| Crystal | Method | Remark | Result |
|---|---|---|---|
| interface of In₀.₂₅Al₀.₇₅As₀.₄₃₇₅P₀.₅₆₂₅ with GaAs₀.₄₃₇₅Sb₀.₅₆₂₅ on InP(110) | ML-HSE06 + spin-orbit coupling | this method failed a lab check | CBO (GaAs₀.₄₃₇₅Sb₀.₅₆₂₅ relative to In₀.₂₅Al₀.₇₅As₀.₄₃₇₅P₀.₅₆₂₅) -0.06 eV |
| interface of In₀.₁₂₅Ga₀.₈₇₅As₀.₁₈₇₅Sb₀.₈₁₂₅ with AlSb on InAs(001) | ML-HSE06 + spin-orbit coupling | this method failed a lab check | CBO (AlSb relative to In₀.₁₂₅Ga₀.₈₇₅As₀.₁₈₇₅Sb₀.₈₁₂₅) 0.66 eV |
| interface of Si with Si₀.₇₁₈₇₅Ge₀.₂₈₁₂₅ on Si₀.₂₅Ge₀.₇₅(001) | ML-HSE06 + spin-orbit coupling | this method failed a lab check | CBO (Si₀.₇₁₈₇₅Ge₀.₂₈₁₂₅ relative to Si) 0.23 eV |
| interface of Si₀.₅Ge₀.₅ with Si₀.₈₇₅Ge₀.₁₂₅ on GaAs(110) | ML-HSE06 + spin-orbit coupling | this method failed a lab check | CBO (Si₀.₈₇₅Ge₀.₁₂₅ relative to Si₀.₅Ge₀.₅) -0.24 eV |
| interface of GaP₀.₂₅Sb₀.₇₅ with Ge on GaAs(001) | ML-HSE06 + spin-orbit coupling | this method failed a lab check | CBO (Ge relative to GaP₀.₂₅Sb₀.₇₅) -0.16 eV |
| interface of Ge with In₀.₃₁₂₅Al₀.₁₂₅Ga₀.₅₆₂₅As₀.₅Sb₀.₅ on In₀.₃₆Ga₀.₆₄As(001) | ML-HSE06 + spin-orbit coupling | this method failed a lab check | CBO (In₀.₃₁₂₅Al₀.₁₂₅Ga₀.₅₆₂₅As₀.₅Sb₀.₅ relative to Ge) 0.25 eV |
| AlAs/Al0.625Ga0.375P on GaAs(110) | ML-HSE06 + spin-orbit coupling | this method failed a lab check | CBO (Al₀.₆₂₅Ga₀.₃₇₅P relative to AlAs) -0.12 eV |
| interface of In₀.₄₃₇₅Al₀.₁₈₇₅Ga₀.₃₇₅P with InP on GaAs(001) | ML-HSE06 + spin-orbit coupling | this method failed a lab check | CBO (InP relative to In₀.₄₃₇₅Al₀.₁₈₇₅Ga₀.₃₇₅P) -0.46 eV |
| interface of Al₀.₃₇₅Ga₀.₆₂₅N with In₀.₂₅Al₀.₇₅N on AlN(0001) | ML-HSE06 + spin-orbit coupling | this method failed a lab check | CBO (In₀.₂₅Al₀.₇₅N relative to Al₀.₃₇₅Ga₀.₆₂₅N) -0.51 eV |
| InAs0.125P0.875/In0.875Al0.125As on GaSb(001) | ML-HSE06 + spin-orbit coupling | this method failed a lab check | CBO (In₀.₈₇₅Al₀.₁₂₅As relative to InAs₀.₁₂₅P₀.₈₇₅) -0.24 eV |
| interface of AlP₀.₃₁₂₅Sb₀.₆₈₇₅ with In₀.₀₆₂₅Al₀.₉₃₇₅As₀.₂₅Sb₀.₇₅ on GaSb(110) | ML-HSE06 + spin-orbit coupling | this method failed a lab check | CBO (In₀.₀₆₂₅Al₀.₉₃₇₅As₀.₂₅Sb₀.₇₅ relative to AlP₀.₃₁₂₅Sb₀.₆₈₇₅) 0.26 eV |
| In0.125Al0.6875Ga0.1875N/Al0.0625Ga0.9375N on AlN(0001) | ML-HSE06 + spin-orbit coupling | this method failed a lab check | CBO (Al₀.₀₆₂₅Ga₀.₉₃₇₅N relative to In₀.₁₂₅Al₀.₆₈₇₅Ga₀.₁₈₇₅N) -0.26 eV |